# Surrogate-model predictions for real and hypothetical materials

Task: estimate the ML-DFT (r2SCAN) result for Ni–Al–Nb glass (78 at.% Ni, 12 at.% Al and 10 at.% Nb) (remark: a learned potential made the glass).
Answer: energy of formation from the elements -0.15 eV/atom

Task: estimate the ML-r2SCAN+rVV10 result for amorphous Si68Cr20B12 oxide (remark: a learned potential made the glass).
Answer: energy of formation from the elements -2.77 eV/atom

Q: What does ML-r2SCAN+rVV10 give for amorphous GaTiO<sub>x</sub> (Ga:Ti = 52:48) (remark: a learned potential made the glass)?
A: The energy of formation from the elements is -2.69 eV/atom.

Q: What does ML-r2SCAN+rVV10 give for amorphous B45Zn35Co20 oxide (remark: a learned potential made the glass)?
A: The energy of formation from the elements is -2.10 eV/atom.

Task: estimate the ML-DFT (r2SCAN) result for amorphous Ta47Mo34Si8W11 (remark: a learned potential made the glass).
Answer: energy of formation from the elements 0.10 eV/atom

Q: What does ML-r2SCAN+rVV10 give for amorphous Si-Al-O-N (cation ratio Si:Al = 59:41, N/(N+O) = 0.26) (remark: a learned potential made the glass)?
A: The energy of formation from the elements is -2.49 eV/atom.

Task: estimate the ML-r2SCAN+rVV10 result for amorphous Si-B-O-N (cation ratio Si:B = 73:27, N/(N+O) = 0.2) (remark: a learned potential made the glass).
Answer: energy of formation from the elements -2.42 eV/atom

Q: What does ML-r2SCAN+rVV10 give for amorphous Ta45Pb40Zn15 oxide (remark: a learned potential made the glass)?
A: The energy of formation from the elements is -2.40 eV/atom.